Surrogate-model predictions

{"compound": "beta-Si3N4", "space_group": "P63/m", "system": "Zr atom occupying a Si site beside Mg at a Si site", "method": "ML-estimated HSE06", "binding energy (positive if they attract) (Mg_Si(-1) + Zr_Si(0) → Mg_Si–Zr_Si(-1)) [eV]": 0.17}
{"compound": "Hf0.5Zr0.5O2 in hafnia's polar orthorhombic form, with Hf and Zr in alternate (001) planes", "system": "Ca_Zr substitution paired with Zr substituting for O", "method": "ML-predicted HSE06", "binding energy (positive if they attract) (Ca_Zr(-2) + Zr_O(+1) → Ca_Zr–Zr_O(-1)) [eV]": 0.92}
{"compound": "MgO", "space_group": "Fm-3m", "system": "Ag_Mg-F_O complex", "method": "ML-estimated HSE06", "binding energy (positive if they attract) (Fermi level at the valence band's top) [eV]": -0.27}
{"compound": "diamond cubic Si", "system": "substitutional Be on the Si site adjacent to a single Sb atom replacing Si", "method": "estimated HSE06", "pair binding energy at total charge -1 [eV]": 1.14}
{"compound": "4H-SiC", "system": "complex of a C_Si substitution and a Li atom at an interstitial site", "method": "ML-HSE06", "equilibrium binding energy at the conduction band's bottom [eV]": 1.36}
{"compound": "bixbyite In2O3", "space_group": "Ia-3", "system": "complex of B replacing an In atom and substitutional Hf on the In sublattice", "method": "estimated HSE06", "binding energy (Fermi level at the host's own trapped hole's level) [eV]": -0.04}
{"compound": "cubic BN", "system": "complex of substitutional Hf on the B sublattice and Zn in place of one B atom", "method": "estimated HSE06", "neutral binding energy [eV]": 4.94}
{"compound": "α-quartz SiO2", "system": "As on O's site next to interstitial Na", "method": "surrogate HSE06", "binding energy (positive if they attract) (As_O(-1) + Na_i(-1) → As_O–Na_i(-2)) [eV]": 0.61}
{"compound": "rutile TiO2", "space_group": "P42/mnm", "system": "interstitial O beside Fe in place of one Ti atom", "method": "ML-HSE06", "binding energy associated with Fe_Ti(-1) + O_i(-2) → Fe_Ti–O_i(-3) [eV]": 0.07}
{"compound": "2H-WS2", "space_group": "P63/mmc", "system": "Al substituting for W paired with a Cd_W substitution", "method": "surrogate HSE06", "binding energy (positive if they attract) (Fermi level at the valence band's top) [eV]": 0.67}
{"compound": "rutile GeO2", "space_group": "P42/mnm", "system": "Si substituting for Ge adjacent to a single Fe interstitial", "method": "ML-estimated HSE06", "reaction energy gain for Si_Ge(0) + Fe_i(+1) → Si_Ge–Fe_i(+1) [eV]": 0.15}
{"compound": "ZrSiO4", "space_group": "I41/amd", "system": "Ge on Si's site next to N on O's site", "method": "estimated HSE06", "binding energy (positive if they attract) (Ge_Si(-2) + N_O(-1) → Ge_Si–N_O(-3)) [eV]": -0.84}